| crystal | method | remark | result |
|---|---|---|---|
| Si-Sc-Al-O-N glass (cation ratio Si:Sc:Al = 74:15:11, N/(N+O) = 0.33) | ML-r2SCAN | a learned potential made the glass | estimated gap with tail states 3.2 eV |
| MgSiAlOx glass (Mg:Si:Al = 54:39:7) | ML-r2SCAN | a learned potential made the glass | estimated gap with tail states 4.2 eV |
| Si-Y-O-N glass (cation ratio Si:Y = 85:15, N/(N+O) = 0.29) | ML-HSE06 | a learned potential made the glass | estimated gap with tail states 4.6 eV |
| Si-Ti-O-N glass (cation ratio Si:Ti = 69:31, N/(N+O) = 0.37) | ML-r2SCAN | a learned potential made the glass | estimated gap with tail states 1.9 eV |
| Si-Mg-O-N glass (cation ratio Si:Mg = 55:45, N/(N+O) = 0.1) | ML-HSE06 | a learned potential made the glass | estimated gap with tail states 4.6 eV |
| AlSrSiOx glass (Al:Sr:Si = 46:29:25) | ML-HSE06 | a learned potential made the glass | estimated gap with tail states 5.2 eV |
| amorphous Y51Ti27Ge15La7 oxide | ML-r2SCAN | a learned potential made the glass | estimated gap with tail states 3.6 eV |
| Ga–Ge–Si–Se glass (8 at.% Ga, 29 at.% Ge, 13 at.% Si and 50 at.% Se) | ML-HSE06 | a learned potential made the glass | estimated gap without tail states 2.1 eV |
| Si-Ti-O-N glass (cation ratio Si:Ti = 92:8, N/(N+O) = 0.29) | ML-HSE06 | a learned potential made the glass | estimated gap with tail states 3.3 eV |
| Si-La-O-N glass (cation ratio Si:La = 80:20, N/(N+O) = 0.34) | ML-r2SCAN | a learned potential made the glass | estimated gap with tail states 3.3 eV |
| amorphous Mg40Al30Mo20Si10 oxide | ML-r2SCAN | a learned potential made the glass | estimated gap with tail states 3.1 eV |
| Si-Y-O-N glass (cation ratio Si:Y = 58:42, N/(N+O) = 0.36) | ML-r2SCAN | a learned potential made the glass | estimated gap with tail states 3.5 eV |
| silicon strontium aluminum oxide glass (Sr/(Si+Sr+Al) = 0.12, Al/(Si+Sr+Al) = 0.1) | ML-r2SCAN | a learned potential made the glass | estimated gap with tail states 4.5 eV |
| Si-Mg-O-N glass (cation ratio Si:Mg = 57:43, N/(N+O) = 0.14) | ML-HSE06 | a learned potential made the glass | estimated gap with tail states 4.6 eV |
| amorphous Sb15Ga9Te67Se9 | ML-r²SCAN+D3 | a learned potential made the glass | estimated gap without tail states 0.9 eV |
| Ga–Sb–S glass (21 at.% Ga, 11 at.% Sb and 68 at.% S) | ML-HSE06 | a learned potential made the glass | estimated gap without tail states 2.2 eV |
| La-Si-Ta-O-N glass (cation ratio La:Si:Ta = 62:32:6, N/(N+O) = 0.12) | ML-HSE06 | a learned potential made the glass | estimated gap with tail states 4.6 eV |
| amorphous Ta54Si27Y19 oxynitride with 29% N | ML-HSE06 | a learned potential made the glass | estimated gap with tail states 3.6 eV |
| Si-Sc-O-N glass (cation ratio Si:Sc = 64:36, N/(N+O) = 0.35) | ML-r2SCAN | a learned potential made the glass | estimated gap with tail states 3.1 eV |
| amorphous As82Ta18 oxynitride with 40% N | ML-r2SCAN | a learned potential made the glass | estimated gap with tail states 2.2 eV |
| amorphous Sb49Al41Hf6Y4 oxynitride with 15% N | ML-r2SCAN | a learned potential made the glass | estimated gap with tail states 2.6 eV |
| amorphous Sb73Mg18Sr9 oxynitride with 10% N | ML-r2SCAN | a learned potential made the glass | estimated gap with tail states 2.4 eV |
| Ga–Ge–As–Sb–Se glass (27 at.% Ga, 26 at.% Ge, 34 at.% As, 5 at.% Sb and 8 at.% Se) | ML-HSE06 | a learned potential made the glass | estimated gap without tail states 1.7 eV |
| YAlLaSiOx glass (Y:Al:La:Si = 66:19:8:7) | ML-HSE06 | a learned potential made the glass | estimated gap with tail states 5.1 eV |